Learned estimates of DFT results (not calculations).

Q: What does ML-r²SCAN+rVV10 give for SmNaS2 (R-3m)?
A: The distance to the next valence band is 0.003 eV.

Task: estimate the ML-r²SCAN+rVV10 result for C14H10ClNO6 (P-1).
Answer: distance to the next valence band 0.045 eV

Task: estimate the ML-r²SCAN result for TaRb3F8 (P63mc).
Answer: distance to the next valence band 0.001 eV

Q: What does ML-r²SCAN+rVV10 give for N4H10ZrS2Cl4 (P1)?
A: The distance to the next valence band is 0.077 eV.

Task: estimate the ML-r²SCAN+rVV10 result for HfI4 (C2/c).
Answer: distance to the next valence band 0.003 eV

Task: estimate the ML-r²SCAN+rVV10 result for Li2SbF5 (Cmcm).
Answer: distance to the next valence band 0.006 eV

Q: What does ML-r²SCAN+rVV10 give for GaAgTeSe (Cc)?
A: The distance to the next valence band is 0.223 eV.

Q: What does ML-r²SCAN+rVV10 give for Cs2TeS4 (C2/m)?
A: The distance to the next valence band is 0.321 eV.

Q: What does ML-r²SCAN give for Rb3Tl3PtO8 (R-3m)?
A: The distance to the next valence band is 0.013 eV.

Q: What does ML-r²SCAN+rVV10 give for ErOSeH (P4/nmm)?
A: The distance to the next valence band is 0.014 eV.

Q: What does ML-r²SCAN+rVV10 give for C4H6ZnO3 (Pna21)?
A: The distance to the next valence band is 0.000 eV.

Task: estimate the ML-r²SCAN+rVV10 result for Ba(XeF2)3(PF6)2 (C2/m).
Answer: distance to the next valence band 0.008 eV

Task: estimate the ML-r²SCAN+rVV10 result for ZnSrCs3Br2Cl5 (I4/mmm).
Answer: distance to the next valence band 0.003 eV

Q: What does ML-r²SCAN give for RhCs2Cl2F4 (I4/mmm)?
A: The distance to the next valence band is 0.010 eV.

Task: estimate the ML-r²SCAN+rVV10 result for C10H8Ge4O3S (P21).
Answer: distance to the next valence band 0.002 eV

Q: What does ML-r²SCAN+rVV10 give for C20H32Au2N6O6As2 (P-1)?
A: The distance to the next valence band is 0.215 eV.

Task: estimate the ML-r²SCAN result for ordered Sr0.25Ca0.75Si0.25Ge0.75As2 (C2/c).
Answer: distance to the next valence band 0.087 eV

Q: What does ML-r²SCAN+rVV10 give for Sc3HoCs2Cl14 (P21/m)?
A: The distance to the next valence band is 0.002 eV.

Q: What does ML-r²SCAN+rVV10 give for C18H28F6O6Zn (P-1)?
A: The distance to the next valence band is 0.054 eV.

Q: What does ML-r²SCAN+rVV10 give for Nb3Tl2Cl9 (C2/m)?
A: The distance to the next valence band is 0.854 eV.

Q: What does ML-r²SCAN give for Na12Ba5AsSe11 (Cccm)?
A: The distance to the next valence band is 0.267 eV.

Task: estimate the ML-r²SCAN+rVV10 result for Ba4As2Te (I41/amd).
Answer: distance to the next valence band 0.001 eV

Task: estimate the ML-r²SCAN+rVV10 result for Sc2LaCs3Te6 (C2/m).
Answer: distance to the next valence band 0.002 eV

Task: estimate the ML-r²SCAN+rVV10 result for Mn2SrCs3Cl9 (P-3m1).
Answer: distance to the next valence band 0.002 eV

Task: estimate the ML-r²SCAN result for BeSiO3 (R-3c).
Answer: distance to the next valence band 0.024 eV

Task: estimate the ML-r²SCAN result for ZnP2 (P-1).
Answer: distance to the next valence band 0.198 eV

Q: What does ML-r²SCAN+rVV10 give for Si3S2Te6 (R-3m)?
A: The distance to the next valence band is 0.047 eV.

Task: estimate the ML-r²SCAN+rVV10 result for Ga6CaGeSe11 (P-31c).
Answer: distance to the next valence band 0.005 eV

Q: What does ML-r²SCAN give for Zn2Lu2NaF11 (R-3m)?
A: The distance to the next valence band is 0.003 eV.

Task: estimate the ML-r²SCAN+rVV10 result for K2GeBr4 (Ama2).
Answer: distance to the next valence band 0.361 eV

Task: estimate the ML-r²SCAN result for GeB2S6 (Cmce).
Answer: distance to the next valence band 0.065 eV

Q: What does ML-r²SCAN+rVV10 give for C17H11MnN5S2 (C2/c)?
A: The distance to the next valence band is 0.006 eV.